compound, method, remark, mass per unit volume [g/cc]
glassy Ni₆₀Hf₂₂Ta₇B₁₁ (at.%), ML-r²SCAN, a learned potential made the glass, 11.48